Surrogate-model predictions

Crystal	Symmetry	Case	Functional	Remark	Result
β-Si3N4	-	nearest-neighbour pair of one Ga atom in place of a host Si atom and substitutional Zr on the Si site	surrogate HSE06	-	binding energy for all-neutral constituents 0.08 eV
sapphire (Al2O3)	-	Si substituting for Al next to a Sn atom occupying an Al site	ML-predicted HSE06	-	binding energy (positive if they attract) (Si_Al(-1) + Sn_Al(-1) → Si_Al–Sn_Al(-2)) 1 eV
BAs	F-43m	vacancy-assisted Ca on B sites (with V_B) in the -4 charge state, zinc-blende	estimated r2SCAN	-	migration barrier 3.78 eV
c-Si	-	complex of a substitutional S impurity and a vanadium interstitial	estimated HSE06	-	binding energy (positive if they attract) (S_Si(0) + vanadium_i(0) → S_Si–vanadium_i(0)) 1.65 eV
m-ZrO2	-	tungsten at a zirconium site beside arsenic at an oxygen site	surrogate HSE06	shallow levels aren't counted	+5/+4 level relative to the VBM 1.69 eV
rhombohedral LaAlO3	-	H in interstitial configuration [+1]	ML-predicted r2SCAN	-	kinetic barrier to long-range diffusion 0.51 eV
m-HfO2	-	N_O-N_i complex	estimated HSE06	-	pair binding energy at total charge +2 2.49 eV
hexagonal La2O3	-	Ni_i interstitial beside In on the La site	ML-HSE06	shallow levels aren't counted	E(0/-2) − E_VBM 4.61 eV
2H-WSe2	-	Si occupying one W site paired with N substituting for Se at nearest-neighbour distance	estimated HSE06	-	binding energy at E_F = the conduction band's bottom -0.86 eV
anatase TiO2	-	vacancy-mediated F_O (V_O partner) with charge +1	surrogate HSE06	-	activation energy for migration 2.49 eV
Ti	P63/mmc	Se migration by the vacancy mechanism, hcp, on Ti's site, paired with a vacancy of Ti	estimated r2SCAN	-	migration barrier 0.96 eV
β-Ga2O3	-	S_O-O_i pair	surrogate HSE06	shallow levels aren't counted	thermodynamic +4/+2 level above the valence band 1.24 eV
4H-SiC	P63mc	1NN complex of an interstitial Ni atom with the Cl-on-C substitution	surrogate HSE06	-	association energy for Cl_C(+2) + Ni_i(0) → Cl_C–Ni_i(+2) 0.96 eV
zinc-blende ZnSe	-	As_Zn-S_Se pair	surrogate HSE06	shallow levels aren't counted	thermodynamic charge transition level (0/-1) from the valence band 1.69 eV
germanium	-	one Be atom in an interstitial position paired with substitutional Bi on the Ge site at nearest-neighbour distance	surrogate HSE06	-	binding energy (positive if they attract) (Bi_Ge(+1) + Be_i(0) → Bi_Ge–Be_i(+1)) 0.44 eV
bulk 2H-MoS2	-	substitutional Zr on the Mo sublattice paired with the S vacancy	ML-predicted HSE06	-	complex binding energy, Zr_Mo(-2) + v_S(0) + 2 h⁺ → Zr_Mo–v_S(0) 0.52 eV
crystalline InGaZnO4, with Ga and Zn ordered in rows	-	B on Ga's site next to I on O's site	ML-HSE06	shallow levels aren't counted	ε(+4/+3) above the valence band maximum 0.03 eV
CaF2	Fm-3m	substitutional N on the F site next to N at an interstitial site	ML-HSE06	-	binding energy (positive if they attract) (N_F(+1) + N_i(+1) → N_F–N_i(+2)) 2.06 eV
Hf0.5Zr0.5O2 in hafnia's polar orthorhombic form, with Hf and Zr in alternate (001) planes	-	single F atom replacing O in the first coordination shell of Mn occupying one Hf site	ML-HSE06	shallow levels aren't counted	ε(-1/-2) above the valence band maximum 4.59 eV
BeO	P63mc	interstitial germanium diffusion, wurtzite, charge +2	surrogate HSE06	-	migration barrier 1.73 eV
zinc-blende GaAs	F-43m	Mg on Ga's site next to Re on Ga's site	estimated HSE06	shallow levels aren't counted	ε(0/-1) − E_V 0.91 eV
BN	F-43m	sulfur at a nitrogen site paired with interstitial sodium	ML-predicted HSE06	-	binding energy (positive if they attract) (between neutral defects) 0.72 eV
alpha-quartz GeO2	P3121	S on O's site next to interstitial vanadium (V, which isn't a vacancy)	ML-HSE06 hybrid DFT	-	binding energy of the complex (S(O)⁰ + vanadium(i)⁺ ⇌ (S(O)-vanadium(i))⁺, positive = bound) 0.29 eV
α-quartz SiO2	-	complex of one Zn atom in place of a host Si atom and Si at a site normally held by O at nearest-neighbour separation	surrogate HSE06	-	binding energy (positive if they attract) (Si_O(+2) + Zn_Si(-1) → Si_O–Zn_Si(+1)) 7.13 eV